Machine-learning estimates, not calculations

A pair made of a Sc substitutional on Hf and a N substitutional on O in monoclinic HfO₂ was studied in ML-predicted hybrid DFT (HSE06), where its binding energy (positive if they attract) (N_O(+5) + Sc_Hf(0) → N_O–Sc_Hf(+5)) equals 1.49 eV.
Within ML-predicted hybrid DFT (HSE06), a pair made of a vanadium interstitial defect and Al on a lattice site in Si is found to have a binding energy (positive if they attract) (Fermi level at mid-gap) of 1.03 eV.